Estimates from a network trained on simulations for materials that may not exist (not first-principles results)

Compound; Symmetry; System; Functional; Remark; Result
Ca4NpN5; I4/m, tetragonal; -; ML-r2SCAN+rVV10; without LO-TO splitting; highest optical phonon frequency at Γ 629 1/cm
CuZn(110) deposited on LiYF4(101) (scheelite structure); -; -; ML-r2SCAN+rVV10 with HSE06 band edges; -; electron barrier height 4.14 eV
amorphous SiO2/HfO2 gate stack with 75% Sr–25% Tl oxide dipole layer; -; -; ML-r²SCAN; "a learned potential made the glass; this method failed a lab check; the HfO2 is largely crystalline"; ΔVt -1.190 V
CdGa2SeS3; C2/c; -; ML-r2SCANh; without LO-TO splitting; highest optical phonon frequency at Γ 374 1/cm
KTlRe2O8; P1, triclinic; -; ML-r²SCAN; -; total (electronic + ionic) dielectric constant 7.7
H8Sb2O9; P-1; Dy on H's site; ML-HSE06; "further charges may be stable; 4f levels left out"; (+1/0) donor level above the valence band 3.14 eV
Nb(110) deposited on ReO3(110) (rhenium trioxide structure); -; -; ML-r2SCAN+rVV10; this method failed a lab check; work of interfacial separation per unit area 3.99 J m⁻²
glassy Te0.66Ge0.18Sb0.16; -; -; ML-r2SCAN+D3; a learned potential made the glass; predicted band gap excluding tail states 0.92 eV
ThB2O5; C2/c, monoclinic; at T = 300 K; ML-r²SCAN; -; κ_L (isotopically pure) 1.94 W m⁻¹ K⁻¹
M-LiTa3O8(010)/rhombohedral Bi2GeTe4(0001); -; -; ML-r2SCAN+rVV10 with HSE06 band edges; -; valence band discontinuity ΔE_v (positive if higher in LiTa3O8) -3.40 eV
CdS0.375Se0.625/GaSb heterojunction on a (001) GaSb substrate; -; -; ML-HSE06+SOC; this method failed a lab check; valence band discontinuity ΔE_v (positive if higher in CdS0.375Se0.625) -1.53 eV
orthorhombic CaSO4(010)/orthorhombic SrCaGe(001) interface; -; -; ML-r2SCAN+rVV10; this method failed a lab check; interface separation energy 0.63 J m⁻²
InAs/Si on GaAs(001); -; -; ML-HSE06+SOC; this method failed a lab check; valence band discontinuity ΔE_v (positive if higher in InAs) 0.46 eV
Mg5Rh6Sc; Immm, orthorhombic; -; ML-r²SCAN; -; predicted electronic band gap 0.00 eV
Si/Cd0.0625Mg0.9375S0.5625Se0.4375 heterojunction on a (110) GaAs0.25P0.75 substrate; -; -; ML-HSE06+SOC; this method failed a lab check; conduction band discontinuity ΔE_c (positive if higher in Cd0.0625Mg0.9375S0.5625Se0.4375) 0.31 eV
Nb2VO4; Pnnm, orthorhombic; -; ML-r2SCAN+U, with PBEsol+U's ε∞; -; total (electronic + ionic) dielectric constant 15.0
YNi2Ge; Fm-3m, cubic; -; ML-PBEsol; -; electron-phonon resistivity at 300 K 94 uOhm cm
amorphous Mo49Sc42Si9 oxide; -; -; ML-r2SCAN with HSE06's shift; "a learned potential made the glass; this method failed a lab check"; predicted Tauc-plot optical bandgap 4.11 eV
In0.1875Ga0.8125As/Ge0.96875Sn0.03125 heterojunction on a (001) InP substrate; -; -; ML-HSE06+SOC; this method failed a lab check; conduction band discontinuity ΔE_c (positive if higher in Ge0.96875Sn0.03125) -0.01 eV
NaAlS2; I-42d, tetragonal; Al monovacancy (V_Al); ML-HSE06; further charges may be stable; (+1/0) donor level above the valence band 1.64 eV
monolayer TiS3 on Re(10-10); -; -; ML-r2SCAN+rVV10; -; W_ad (unrelaxed) 5.09 J m⁻²
Ag2HgSnTeS3; Cm, monoclinic; interstitial Cu atom (Cu_i); an ML model of the study of a defect (r2SCAN+rVV10, against HSE06's band edges); further charges may be stable; defect formation energy E_f (E_F at midgap, most favorable chemical potentials) 0.54 eV
MgTiCo4; P4_1, tetragonal; -; ML-r²SCAN; -; enthalpy of formation -0.07 eV/atom
SrLa2SiSb2O10; P-31m, trigonal; -; ML-PBEsol+U; -; ε_∞ 4.49